Estimates for ideal, clean interfaces

According to ML-estimated r²SCAN+rVV10, tetragonal YVO₄(100)/orthorhombic Ba₃P₄(010) has a work of separation W_sep of 0.8 J/m².

According to ML-estimated r²SCAN+rVV10, tetragonal LaOCl(001)/cubic CdF₂(110) has a work of separation W_sep of 0.7 J/m².

At the ML-estimated r²SCAN+rVV10 level, P63/mmc La(0001) on P63/mmc Na3P(10-10) (remark: this method failed a lab check: work of separation) shows a work of separation W_sep of 0.9 J/m².

According to ML-estimated r²SCAN+rVV10, cubic V₃Si(100)/orthorhombic Cu₂MgSiSe₄(010) (remark: this method failed a lab check: work of separation) has a work of separation W_sep of 2 J/m².

At the ML-estimated r²SCAN+rVV10 level, trigonal ZrS₂(0001)/cubic BN(110) shows a work of separation W_sep of 0.3 J/m².

At the ML-estimated r²SCAN+rVV10 level, hexagonal Ti(0001)/orthorhombic YGe(010) shows a work of separation W_sep of 3.2 J/m².

At the ML-estimated r²SCAN+rVV10 level, cubic Ni(110)/trigonal SrGeTeO₆(0001) (remark: this method failed a lab check: work of separation) shows a work of separation W_sep of 0.5 J/m².

At the ML-estimated r²SCAN+rVV10 level, tetragonal Nb₃B₂(100)/cubic ZrCoBi(110) (remark: this method failed a lab check: work of separation) shows a work of separation W_sep of 3.6 J/m².

At the ML-estimated r²SCAN+rVV10 level, Im-3m Na(111) on R-3c LaAlO3(10-11) (remark: this method failed a lab check: work of separation) shows a work of separation W_sep of 0.8 J/m².

According to ML-estimated r²SCAN+rVV10, F-43m GaAs(111)B on Fm-3m SnTe(111) has a work of separation W_sep of 0.8 J/m².

At the ML-estimated r²SCAN+rVV10 level, orthorhombic Sr₂Ta₂O₇(010)/tetragonal MgSiAs₂(101) shows a work of separation W_sep of 0.7 J/m².

At the ML-estimated r²SCAN+rVV10 level, cubic Pb(111)/hexagonal CaAgP(0001) (remark: this method failed a lab check: work of separation) shows a work of separation W_sep of 0.8 J/m².

According to ML-estimated r²SCAN+rVV10, P-3m1 Sc2C(0001) on Pm-3m BaSnO3(110) (remark: this method failed a lab check: work of separation) has a work of separation W_sep of 4.4 J/m².

At the ML-estimated r²SCAN+rVV10 level, tetragonal CdSnAs₂(101)/rhombohedral RbIO₃(112̄0) shows a work of separation W_sep of 0.4 J/m².

According to ML-estimated r²SCAN+rVV10, orthorhombic CoB(001)/cubic Au(110) has a work of separation W_sep of 2.9 J/m².

At the ML-estimated r²SCAN+rVV10 level, cubic InAs(110)/tetragonal CuInSe₂(101) shows a work of separation W_sep of 0.6 J/m².

According to ML-estimated r²SCAN+rVV10, tetragonal ScVO₄(101)/cubic ZnSe(100) has a work of separation W_sep of 0.8 J/m².

At the ML-estimated r²SCAN+rVV10 level, tetragonal BaNb₄O₆(100)/cubic Pd(110) shows a work of separation W_sep of 3.5 J/m².

According to ML-estimated r²SCAN+rVV10, hexagonal MoP(0001)/tetragonal Ta₂Si(211) has a work of separation W_sep of 5 J/m².

According to ML-estimated r²SCAN+rVV10, cubic ZrCoBi(100)/tetragonal Ba₃In₂O₆(001) has a work of separation W_sep of 1.5 J/m².

At the ML-estimated r²SCAN+rVV10 level, TiAl(101) on a La-ended La₂SiO₅(010) (X1 oxyorthosilicate structure) substrate (remark: this method failed a lab check: a work of adhesion's change between two substrates) shows a work of separation W_sep of 1.5 J/m².

At the ML-estimated r²SCAN+rVV10 level, monoclinic Nb₂Se(100)/cubic TiIr₃(110) shows a work of separation W_sep of 3.6 J/m².

At the ML-estimated r²SCAN+rVV10 level, monoclinic BaBiO₃(010)/tetragonal ZrO₂(100) shows a work of separation W_sep of 1.9 J/m².

At the ML-estimated r²SCAN+rVV10 level, orthorhombic Cu₃Al(100)/tetragonal TaNi₂(110) shows a work of separation W_sep of 4.1 J/m².